Surrogate-model predictions

ML-DFT-HSE06 gives Na on Si's site next to interstitial Be in alpha-quartz SiO2 in P3221 a binding energy (positive if they attract) (Na_Si(-3) + Be_i(0) → Na_Si–Be_i(-3)) of 1.42 eV.
estimated DFT-HSE06 gives a defect pair of an O atom occupying a Si lattice site and a B atom occupying a C lattice site in 3C-carborundum a binding energy (positive if they attract) (Fermi level at the conduction band's bottom) of 1.54 eV.
ML-predicted DFT-HSE06 gives a defect pair of a Sr atom occupying an In lattice site and a Sn atom occupying an In lattice site in monoclinic InGaZnO₄ (indium gallium zinc oxide) in P2/m (an ordered alloy) a binding energy (positive if they attract) (between neutral defects) of 2.93 eV.
estimated DFT-HSE06 predicts that a defect pair of a Ni interstitial and a Mg atom occupying a Hf lattice site in monoclinic hafnium(IV) oxide in P2₁/c has a binding energy (positive if they attract) (Mg_Hf(-2) + Ni_i(+1) → Mg_Hf–Ni_i(-1)) of 1.34 eV.
ML-DFT-HSE06 predicts that a defect pair of a Cr interstitial and a Ta atom occupying a Ga lattice site in GaN (gallium mononitride) (remark: shallow levels aren't counted) has a transition level below conduction band (+3/+2) of 1.83 eV.
ML-DFT-r2SCAN gives migration of the Hf(Si)–V(Si) pair in Si (elemental silicon) (net charge 0) a migration barrier of 2.31 eV.
estimated DFT-HSE06 gives a defect pair of a S atom occupying a N lattice site and a B atom occupying a Si lattice site in orthorhombic Si₂N₂O (disilicon dinitride oxide) in Cmc2₁ a binding energy (positive if they attract) (B_Si(0) + S_N(+1) → B_Si–S_N(+1)) of 1.04 eV.
ML-predicted DFT-HSE06 predicts that a defect pair of a N interstitial and a Re atom occupying an Al lattice site in α-aluminum(III) oxide (remark: shallow levels aren't counted) has a transition level above valence band (+3/+2) of 1.52 eV.
surrogate DFT-HSE06 gives a defect pair of a Zn atom occupying a Ga lattice site and a Hf atom occupying a Ga lattice site in GaAs (gallium monoarsenide) a binding energy (positive if they attract) (between neutral defects) of 1.67 eV.
surrogate DFT-HSE06 predicts that a defect pair of a Zr atom occupying a Zn lattice site and an In atom occupying a Zn lattice site in ZnO (zinc monoxide) has a binding energy (positive if they attract) (between neutral defects) of -0.88 eV.
ML-DFT-HSE06 gives a defect pair of a Ni interstitial and a F atom occupying an O lattice site in MgO (magnesium monoxide) (remark: shallow levels aren't counted) a transition level above valence band (+2/+1) of 3.42 eV.
estimated DFT-HSE06 predicts that Nb on B's site next to W on B's site in BN in F-43m has a binding energy (positive if they attract) (Nb_B(-1) + W_B(-1) → Nb_B–W_B(-2)) of 2.01 eV.
ML-estimated DFT-HSE06 predicts that a defect pair of a Na interstitial and a Ti atom occupying an Al lattice site in AlN (aluminium nitride) has a binding energy (positive if they attract) (Ti_Al(+1) + Na_i(+1) → Ti_Al–Na_i(+2)) of -0.44 eV.
estimated DFT-HSE06 gives Mg on Zr's site next to Y on Zr's site in monoclinic ZrO2 in P21/c a binding energy (positive if they attract) (Mg_Zr(0) + Y_Zr(-1) → Mg_Zr–Y_Zr(-1)) of 0.44 eV.
estimated DFT-HSE06 predicts that a defect pair of a C interstitial and an As atom occupying a Ga lattice site in β-gallium sesquioxide in C2/m has a binding energy (positive if they attract) (As_Ga(0) + C_i(+1) → As_Ga–C_i(+1)) of 0.73 eV.
surrogate DFT-HSE06 predicts that a defect pair of a Sr atom occupying a La lattice site and a Cu atom occupying a La lattice site in hexagonal lanthanum sesquioxide in P3̄m1 has a binding energy (positive if they attract) (Fermi level at the conduction band's bottom) of -0.28 eV.
surrogate DFT-HSE06 gives a defect pair of a Nb atom occupying a Si lattice site and a C atom occupying a N lattice site in beta-trisilicon tetranitride a binding energy (positive if they attract) (C_N(-1) + Nb_Si(+1) → C_N–Nb_Si(0)) of 1.23 eV.